Rough figures, taken from calculations and perturbed at random

## wurtzite AlN, Hf occupying one Al site immediately neighbouring C substituting for N
approximate HSE06 results
pair binding energy (C_N(+1) + Hf_Al(+1) + h⁺ → C_N–Hf_Al(+3)): -0.33 eV

## beta-Ga2O3 in C2/m, Hf_Ga-Li_Ga complex
approximate HSE06 results
binding energy for all-neutral constituents: 3.35 eV